crystal & space group & functional & absorptive part of the interband relative permittivity at 1.25 eV \\
\hline
monoclinic Ca$_8$AgGa$_2$ & #12 & ML-r²SCAN & 25.6 \\
monoclinic ScAl$_7$O$_8$ & #6 & ML-r²SCAN & 3.38 \\
tetragonal Ba$_2$Ag$_3$Ga$_4$Bi & #115 & ML-r²SCAN & 26.4 \\
monoclinic Ag$_3$CdIn & #11 & ML-r²SCAN & 27.8 \\
tetragonal Sr$_2$AgIn$_8$ & #123 & ML-r²SCAN & 41.9 \\
rhombohedral La$_6$AsO$_{12}$ & #148 & ML-r²SCAN & 1.17 \\
La12TiVAs4S6 & Amm2 & ML-r2SCAN+rVV10 & 13.5 \\
Ba2Zn6InW15 & Amm2 & ML-r²SCAN & 31.3 \\
monoclinic Ca$_3$Mg$_2$Cu$_4$ & #12 & ML-r²SCAN & 18.8 \\
tetragonal Zn$_6$SiSb$_2$Pt$_{27}$ & #123 & ML-r²SCAN & 39.5 \\
orthorhombic Ba$_{21}$PtAu$_3$N$_7$ & #73 & ML-r2SCAN+rVV10 & 8.3 \\
tetragonal Ca$_2$Li$_3$Al$_4$Ge & #115 & ML-r²SCAN & 18.9 \\
orthorhombic Y$_2$Sc$_8$Ga & #71 & ML-r²SCAN & 27.3 \\
orthorhombic Os$_3$IrC$_4$ & #71 & ML-r²SCAN & 18.0 \\
RuAu5Zn6 & Cmmm & ML-r²SCAN & 31.0 \\
tetragonal CaZnPtAl$_2$ & #119 & ML-r²SCAN & 22.8 \\
Sr4Rh2Zn3 & C2/m & ML-r²SCAN & 19.5 \\
tetragonal Ca$_2$Rh$_5$PSi$_2$ & #127 & ML-r²SCAN & 21.5 \\
orthorhombic Ca$_3$Co$_2$Ge$_7$ & #65 & ML-r²SCAN & 26.4 \\
cubic PrCd$_3$ & #225 & ML-r²SCAN & 26.0 \\
CaHf2Ga4 & Immm & ML-r²SCAN & 20.5 \\
tetragonal TiRuZn$_2$ & #123 & ML-r²SCAN & 24.8 \\
rhombohedral Sc$_3$PbCu$_4$ & #166 & ML-r²SCAN & 20.0 \\
rhombohedral Li$_2$Pt$_3$Ge & #166 & ML-r²SCAN & 32.3 \\
RaSr2Ti3GeO2 & P3m1 & ML-r2SCAN+rVV10 & 14.5 \\
tetragonal La$_2$TbAl$_3$ & #123 & ML-r²SCAN & 44.8 \\
tetragonal Y$_3$Bi$_2$Sb$_6$ & #123 & ML-r2SCAN+rVV10 & 27.9 \\
tetragonal SrCuZnGa$_2$ & #119 & ML-r²SCAN & 14.5 \\
orthorhombic RuPdSi & #43 & ML-r²SCAN & 30.7 \\
Ni4Pt2Ge & P1 & ML-r²SCAN & 40.9 \\
HfTaPd3 & Cmcm & ML-r²SCAN & 24.4 \\
Zr2RuRh & Fm-3m & ML-r²SCAN & 20.1 \\